Within ML-r²SCAN, a (10-11) slab of KLiTlBi (space group R3m) is found to have an E_vac − E_VBM of 2.96 eV.
The (102) surface of ZnGa2SnP4 (space group I-42m) was studied in ML-r²SCAN, where its E_vac − E_VBM equals 5.45 eV.
The (011) surface of Sr2Ag2O3 (space group P-1) was studied in ML-r²SCAN+rVV10, where its E_vac − E_VBM equals 4.16 eV.
A (210) slab of YFe3CuP2O12 (space group P2/m) was studied in ML-r²SCAN+U+rVV10, where its E_vac − E_VBM equals 6.66 eV.
Within ML-r²SCAN+rVV10, the (310) surface of CaB2O4 (space group I422) is found to have an E_vac − E_VBM of 6.51 eV.
Within ML-r²SCAN, a (0001) slab of TlBS2 (space group R-3m) is found to have an E_vac − E_VBM of 4.98 eV.
A (11-20) slab of HgTe (mercury telluride) (space group P63mc) was studied in ML-r²SCAN, where its E_vac − E_VBM equals 5.14 eV.
Within ML-r²SCAN, a (100) slab of Ba3Sr2Ge2N6 (space group C2/c) is found to have an E_vac − E_VBM of 1.90 eV.
A (0001) slab of NiPdMnMo4B7N7Se2S6Cl6 (space group P-3) was studied in ML-r²SCAN+rVV10, where its E_vac − E_VBM equals 5.88 eV.
Within ML-r²SCAN+rVV10, a (11-20) slab of Cs3CaY3Se7 (space group R3m) is found to have an E_vac − E_VBM of 4.45 eV.
A (101) slab of SrPb2O2Br2 (space group C2/m) was studied in ML-r²SCAN+rVV10, where its E_vac − E_VBM equals 5.55 eV.
The (001) surface of SnGeS3 (space group Pnma) was studied in ML-r²SCAN+rVV10, where its E_vac − E_VBM equals 5.71 eV.
A (31-1) slab of NiMn2O4 (nickel manganite) (space group C2/m) was studied in ML-r²SCAN+rVV10, where its E_vac − E_VBM equals 4.99 eV.
A (010) slab of Al2ZrO5 (space group Pbam) was studied in ML-r²SCAN, where its E_vac − E_VBM equals 7.70 eV.
A (310) slab of Ba4CaF10 (space group I4/m) was studied in ML-r²SCAN, where its E_vac − E_VBM equals 7.29 eV.
The (100) surface of SrCaH4 (space group Pnma) was studied in ML-r²SCAN, where its E_vac − E_VBM equals 5.09 eV.
Within ML-r²SCAN+rVV10, the (211) surface of Li2AgSbS4 (space group I-42m) is found to have an E_vac − E_VBM of 5.75 eV.
Within ML-r²SCAN+rVV10, the (10-10) surface of ZnTe (space group P63mc) is found to have an E_vac − E_VBM of 5.35 eV.
Within ML-r²SCAN, a (110) slab of BeGaAlO4 (space group Imma) is found to have an E_vac − E_VBM of 6.63 eV.
Within ML-r²SCAN+rVV10, a (100) slab of Sr4Sb2Te (space group I-42d) is found to have an E_vac − E_VBM of 3.96 eV.
A (110) slab of GdAgO3 (space group Pbcm) was studied in ML-PBEsol, where its E_vac − E_VBM equals 5.36 eV.
Within ML-r²SCAN, a (010) slab of Cu2MnSiSe2S2 (space group Pmn21) is found to have an E_vac − E_VBM of 5.19 eV.
Within ML-r²SCAN, the (101) surface of BeInSiN3 (space group P21) is found to have an E_vac − E_VBM of 5.47 eV.
The (010) surface of Mg2SnGeN4 (space group Pc) was studied in ML-r²SCAN+rVV10, where its E_vac − E_VBM equals 5.07 eV.